## Mn₂Fe₈Sn₉ (space group P4/mmm, No. 123)
ML-r2SCAN meta-GGA results
minimum plasma frequency: 2.9 eV

## amorphous La59Te41 oxide
ML-r2SCAN+rVV10 results
remark: a learned potential made the glass
bond length averaged over all bonds: 2.35 Å

## Sr₃Zn₇TeSe₆S₃ (space group P1̄, No. 2)
ML-r2SCAN meta-GGA results
κ_L,min: 0.57 W/(m K)

## Er2CTe (space group Amm2)
ML-r2SCAN+rVV10 results
elastic modulus: 143 GPa

## NaGaSe2 (space group I-42d), at 300 K
ML-r2SCAN meta-GGA results
lattice thermal conductivity κ_l in the c direction: 1.4 W/(m K)

## (Ti₂H₁₀N₂)(Ti₄H₂O₄) (space group P1̄, No. 2)
ML-r2SCAN+rVV10 shifted to the HSE06 gap results
real refractive index (589 nm): 2.5

## Ba12Ca2MgGa9Si3Ir7 (space group P4/mmm)
ML-r2SCAN meta-GGA results
ratio of bulk modulus to shear modulus: 1.7

## Mn₂IrPt (space group P3, No. 143)
ML-r2SCAN meta-GGA results
ΔH_f (incl. SOC): -0.5 eV/atom

## KNaBeSiS₄ (space group I4̄, No. 82)
ML-HSE06 hybrid DFT results
estimated E_g^dir: 4.6 eV

## V₄AsO₇F₇ (space group C2/c, No. 15)
ML-HSE06 hybrid DFT results
min(E_non-FM) − E_FM: -3 meV per magnetic atom

## SrS₂F₁₀ (space group C2/c, No. 15)
ML-r2SCAN+rVV10 results
phonon cutoff frequency: 825 cm-1

## sodium lanthanum oxide (NaLaO₂) (space group R3̄m, No. 166)
ML-r2SCAN meta-GGA results
frequency of the strongest IR mode: 205 cm-1

## BaRuO₄ (space group I4₁/a, No. 88)
ML-r2SCAN meta-GGA results
maximum sphere-projected spin moment: 0.8 μB

## Dy₃NiGaSe₇ (space group P6₃, No. 173)
ML-r2SCAN meta-GGA results
ratio of bulk modulus to shear modulus: 1.8

## AgCoF₄ (space group I4/mcm, No. 140)
ML-r2SCAN meta-GGA results
hole polaron stabilization energy: 173 meV

## BNF (space group Cm)
ML-r2SCAN+rVV10 results
volume: 13 Å3/atom

## TaO₂(100)/LiGa(100) stack
ML-r2SCAN+rVV10 results
contact potential across the interface: 1.0 eV

## Ca2V2O7 (space group P21/c), La on Ca's site
ML-r2SCAN with HSE06 band edges results
remark: further charges may be stable
(+/0) thermodynamic transition level below the conduction band edge: 1.2 eV

## MgGa₂SSe₃ (space group P1, No. 1)
ML-r2SCAN+rVV10 and r2SCAN results
max. thickness-mode k²: 0.7 %

## LaTaCo (space group P4/nmm, No. 129)
ML-r2SCAN meta-GGA results
interband contribution to ε_2 at 0.75 eV: 19

## amorphous As29Sn15Te56
ML-r2SCAN+rVV10 results
remark: a learned potential made the glass
mean coordination: 3

## Y₆O₅F₈ (space group P2₁/c, No. 14)
ML-r2SCAN meta-GGA results
m_e*[001]: 1.2 m_e

## CaScPdPt (space group F-43m)
ML-r2SCAN meta-GGA results
unscreened free-electron (Drude) plasma energy: 5.8 eV

## Hf₂O(AsO₄)₂ (space group Cmce, No. 64)
ML-HSE06 hybrid DFT results
α_e: 19 Å³ per formula unit